Estimates from a network trained on simulations.

[ML-r2SCAN+rVV10] Fm-3m KBr(100) on Fm-3m BaO(100), fit 2 (remark: this method failed a lab check): work of interfacial separation = 0.3 J m⁻²
[ML-r2SCAN+rVV10] P63/mmc WSe2(0001) on Pa-3 CuS2(110) (remark: this method failed a lab check): work of interfacial separation = 0.3 J m⁻²
[ML-r2SCAN+rVV10] Pnma BeAl2O4(010) on P4/nmm LaCuOSe(101) (remark: this method failed a lab check): work of interfacial separation = 1.3 J m⁻²
[ML-r2SCAN+rVV10] YRh2(111)/Tl2O(0001) (remark: this method failed a lab check): work of interfacial separation = 1.6 J m⁻²
[ML-r2SCAN+rVV10] In(110)/MoSe2(0001) (remark: this method failed a lab check): work of interfacial separation = 0.4 J m⁻²
[ML-r2SCAN+rVV10] Fm-3m NiSi2(111) on R3c Ag3AsS3(11-20) (remark: this method failed a lab check): work of interfacial separation = 1.0 J m⁻²
[ML-r2SCAN+rVV10] B6As(10-11)/LaSF(001) (remark: this method failed a lab check): work of interfacial separation = 1.4 J m⁻²
[ML-r2SCAN+rVV10] CaF2(110)/CaNb2O4(100) (remark: this method failed a lab check): work of interfacial separation = 0.9 J m⁻²
[ML-r2SCAN+rVV10] NiMnSb(111)/Sr4As2O(101) (remark: this method failed a lab check): work of interfacial separation = 1.6 J m⁻²
[ML-r2SCAN+rVV10] Sn(110)/Ag3Sn(001), coincidence cell 4 (remark: this method failed a lab check): work of interfacial separation = 1.3 J m⁻²
[ML-r2SCAN+rVV10] Pr2O2S(01-11)/KF(100) (remark: this method failed a lab check): work of interfacial separation = 0.5 J m⁻²
[ML-r2SCAN+rVV10] Pm-3m YbIn(110) on Pnma NdRhO3(100) (remark: this method failed a lab check): work of interfacial separation = 3.4 J m⁻²
[ML-r2SCAN+rVV10] AuSn4(001)/Ge(100), coincidence cell 2 (remark: this method failed a lab check): work of interfacial separation = 1.3 J m⁻²
[ML-r2SCAN+rVV10] Fm-3m Ag(111) on P63/mmc GaSe(0001) (remark: this method failed a lab check): work of interfacial separation = 0.5 J m⁻²
[ML-r2SCAN+rVV10] CoAl2O4(110)/La2O2S(01-11), coincidence cell 2 (remark: this method failed a lab check): work of interfacial separation = 1.2 J m⁻²
[ML-r2SCAN+rVV10] CdCl2(0001)/MnAl(201), coincidence cell 2 (remark: this method failed a lab check): work of interfacial separation = 0.4 J m⁻²
[ML-r2SCAN+rVV10] CaF2(111)/ZnAl2O4(110) (remark: this method failed a lab check): work of interfacial separation = 1.2 J m⁻²
[ML-r2SCAN+rVV10] Pd3B(001)/CaTe(100) (remark: this method failed a lab check): work of interfacial separation = 1.3 J m⁻²
[ML-r2SCAN+rVV10] LiNbO2(0001)/Al2TiO5(010) (remark: this method failed a lab check): work of interfacial separation = 0.9 J m⁻²
[ML-r2SCAN+rVV10] PrMg2(100)/AgAlTe2(110), coincidence cell 2 (remark: this method failed a lab check): work of interfacial separation = 1.5 J m⁻²
[ML-r2SCAN+rVV10] Fd-3m Si(100) on Ia-3 Mg3P2(110) (remark: this method failed a lab check): work of interfacial separation = 1.5 J m⁻²
[ML-r2SCAN+rVV10] Sr3SnO(110)/Sc2O3(110) (remark: this method failed a lab check): work of interfacial separation = 0.9 J m⁻²
[ML-r2SCAN+rVV10] Ag(111)/Co2AlSi2(0001) (remark: this method failed a lab check): work of interfacial separation = 2.2 J m⁻²
[ML-r2SCAN+rVV10] Cu2ZnGeTe4(001)/GaAs(100), coincidence cell 2 (remark: this method failed a lab check): work of interfacial separation = 1.5 J m⁻²